At the ML model of a dielectric-dependent hybrid + spin-orbit coupling level, β-Al1.5In0.25Ga0.25O3/β-Al0.25In0.25Ga1.5O3 on β-Ga2O3(010) (remark: this method failed a lab check) shows a hole barrier from the first layer into the second of -0.20 eV.

According to an ML model of a dielectric-dependent hybrid + spin-orbit coupling, the Ba0.5Sr0.5Sn0.25Ge0.75O3/KSbO3 heterojunction on a (001) Ba0.5Sr0.5Sn0.25Ge0.75O3 substrate (remark: this method failed a lab check) has a hole barrier from the first layer into the second of 0.60 eV.

At the ML model of a dielectric-dependent hybrid + spin-orbit coupling level, the LaAl0.5Sc0.5O3/Ba0.5Pb0.5HfO3 heterojunction on a (001) LSAT substrate (remark: this method failed a lab check) shows a hole barrier from the first layer into the second of -0.67 eV.

At the ML model of a dielectric-dependent hybrid + spin-orbit coupling level, the β-(Al0.375Ga0.625)2O3/β-Al0.75In0.25GaO3 heterojunction on a (001) β-AlIn0.25Ga0.75O3 substrate (remark: this method failed a lab check) shows a hole barrier from the first layer into the second of -0.03 eV.

At the ML model of a dielectric-dependent hybrid + spin-orbit coupling level, the β-Al0.75In0.25GaO3/β-AlGaO3 heterojunction on a (010) β-Al0.5Ga1.5O3 substrate (remark: this method failed a lab check) shows a hole barrier from the first layer into the second of 0.04 eV.

At the ML model of a dielectric-dependent hybrid + spin-orbit coupling level, the β-(Al0.75In0.25)2O3/β-(Al0.25Ga0.75)2O3 heterojunction on a (−201) β-Al1.25In0.5Ga0.25O3 substrate (remark: this method failed a lab check) shows a hole barrier from the first layer into the second of -0.10 eV.

According to an ML model of a dielectric-dependent hybrid + spin-orbit coupling, the β-AlGaO3/β-AlIn0.5Ga0.5O3 heterojunction on a (−201) β-Al0.25Ga1.75O3 substrate (remark: this method failed a lab check) has a hole barrier from the first layer into the second of -0.44 eV.

At the ML model of a dielectric-dependent hybrid + spin-orbit coupling level, the PbSnO3/YScO3 heterojunction on a (001) SrTiO3 substrate (remark: this method failed a lab check) shows a hole barrier from the first layer into the second of 0.57 eV.